Within ML-r²SCAN+rVV10, the (10-10) surface plane of CsMgF3 (cesium magnesium fluoride) [P6_3/mmc] is found to have a predicted surface gap of 6.90 eV.
The (110) surface of YAg3P2Se8 [Pc] was studied in ML-r²SCAN, where its predicted surface gap equals 1.17 eV.
the ordered Cs0.125K0.75Na0.125Ge0.5Si0.5 (100) surface [Pbca] was studied in ML-r²SCAN, where its predicted surface gap equals 1.21 eV.
The (110) surface plane of CsNiF3 (cesium nickel fluoride) [Pm-3m] was studied in ML-r²SCAN+U, where its predicted surface gap equals 4.20 eV.
Within ML-r²SCAN, the (100) surface of SrMgAl2O5 [P21/c] is found to have a predicted surface gap of 3.95 eV.
Within ML-r²SCAN, the Sr2Ge3O8 (110) surface [Fm-3m] is found to have a predicted surface gap of 2.38 eV.
Within ML-r²SCAN, the AgZnGaTe3 (111) surface [Cm] is found to have a predicted surface gap of 0.55 eV.
the BaY2SnSe6 (10-1) surface [P2_1/m] was studied in ML-r²SCAN, where its predicted surface gap equals 0.48 eV.
Within ML-r²SCAN, the BaMg(CN2)2 (010) surface [Pbca] is found to have a predicted surface gap of 3.41 eV.
The (103) surface plane of PrOBr (praseodymium oxybromide) [P4/nmm] was studied in ML-r²SCAN (remark: 4f levels left out), where its predicted surface gap equals 4.28 eV.
the ScVO2(SeO3)2 (010) surface [P2_1/c] was studied in ML-r²SCAN, where its predicted surface gap equals 2.53 eV.
the FeSc2O4 (001) surface [P-1] was studied in ML-r²SCAN+U, where its predicted surface gap equals 2.19 eV.
Within ML-r²SCAN+rVV10, the (01-18) surface of SrMgSe2 [R-3m] is found to have a predicted surface gap of 2.57 eV.
Within ML-r²SCAN, the (100) surface plane of RbH2PO4 (rubidium dihydrogen phosphate) [Fdd2] is found to have a predicted surface gap of 5.58 eV.
Within ML-r²SCAN, the CuRhO2 (11-20) surface [R-3m] is found to have a predicted surface gap of 0.51 eV.
Within ML-r²SCAN+rVV10, the Rb3Tl2Cl9 (10-11) surface [R-3c] is found to have a predicted surface gap of 2.41 eV.